Estimated by a model fitted to DFT

compound  theory  remark  W_sep [J/m2]
tetragonal SrZnF4 (001) covered by tetragonal ZnAl2Se4 (100)  ML-r²SCAN+rVV10  -  0.3
orthorhombic NdRhO3 (100) covered by cubic Sc3InN (110)  ML-r²SCAN+rVV10  this method failed a lab check: work of separation  4
Pnma GdScO3(100) on Pnma Bi2S3(100)  ML-r²SCAN+rVV10  -  0.7
cubic ZrRu (100) covered by tetragonal Hf5Te4 (110)  ML-r²SCAN+rVV10  -  2.8
cubic PbSe (110) covered by hexagonal Lu (10-11)  ML-r²SCAN+rVV10  this method failed a lab check: work of separation  2.1
Pm-3m TmMg(100) on Pnma HfSi(210)  ML-r²SCAN+rVV10  -  2.7
trigonal CdAs2O6 (10-11) covered by rhombohedral MgCN2 (01-12)  ML-r²SCAN+rVV10  -  1
cubic NbC (100) covered by W (100) (Pm-3n)  ML-r²SCAN+rVV10  -  4.1
rhombohedral Sr3V2O8 (0001) covered by monoclinic MoO2 (010)  ML-r²SCAN+rVV10  this method failed a lab check: work of separation  0.9
tetragonal Nb3Si2 (100) covered by tetragonal HfSiS (001)  ML-r²SCAN+rVV10  -  2
monoclinic LaVO4 (010) covered by tetragonal FePt (100)  ML-r²SCAN+rVV10  this method failed a lab check: work of separation  1.2
cubic LuRh2 (111) covered by orthorhombic ScSi (001)  ML-r²SCAN+rVV10  -  3.9